Neural-network predictions for possibly hypothetical materials:

a-Sc₂O₃-Al₂O₃ (28 mol% Al₂O₃, balance Sc₂O₃) | ML-HSE (remark: a learned potential made the glass) | predicted bandgap energy with band tails included: 5.14 eV
amorphous Si53Al30La17 oxynitride with 33% N | ML-HSE (remark: a learned potential made the glass) | predicted bandgap energy with band tails included: 4.32 eV
a-Se₇₃As₁₉Si₈ | ML-HSE (remark: a learned potential made the glass) | predicted energy gap excluding band tails: 2.32 eV
a-Si₀.₆₈Al₀.₂₈Ti₀.₀₄O₁.₃₅N₀.₃₄ | ML-HSE (remark: a learned potential made the glass) | predicted bandgap energy with band tails included: 3.80 eV
amorphous Mg47Si40La13 oxynitride with 5% N | ML-r²SCAN (remark: a learned potential made the glass) | predicted bandgap energy with band tails included: 3.80 eV
amorphous As26Sb6Se59Te9 | ML-r2SCAN+D3 (remark: a learned potential made the glass) | predicted energy gap excluding band tails: 1.45 eV
a-S₆₂As₁₇Sb₁₅Te₆ | ML-r2SCAN+D3 (remark: a learned potential made the glass) | predicted energy gap excluding band tails: 1.61 eV
amorphous Si63Sr22Ta15 oxide | ML-r²SCAN (remark: a learned potential made the glass) | predicted bandgap energy with band tails included: 4.06 eV
amorphous Si45La44Y11 oxynitride with 6% N | ML-r²SCAN (remark: a learned potential made the glass) | predicted bandgap energy with band tails included: 3.98 eV
amorphous Si72Al20Sr8 oxynitride with 12% N | ML-HSE (remark: a learned potential made the glass) | predicted bandgap energy with band tails included: 4.94 eV
a-S₄₂Ge₂₉Se₂₉ | ML-HSE (remark: a learned potential made the glass) | predicted energy gap excluding band tails: 2.75 eV
amorphous Si57Y34Mg9 oxide | ML-HSE (remark: a learned potential made the glass) | predicted bandgap energy with band tails included: 5.74 eV
amorphous Si53Sr40Ti7 oxide | ML-r²SCAN (remark: a learned potential made the glass) | predicted bandgap energy with band tails included: 3.51 eV
a-Te₆₀As₂₉Sb₁₁ | ML-HSE (remark: a learned potential made the glass) | predicted energy gap excluding band tails: 1.25 eV
a-Si₄₂Se₄₂Te₁₀Ga₆ | ML-r2SCAN+D3 (remark: a learned potential made the glass) | predicted energy gap excluding band tails: 1.81 eV
amorphous La40Al35Si25 oxynitride with 32% N | ML-r²SCAN (remark: a learned potential made the glass) | predicted bandgap energy with band tails included: 2.97 eV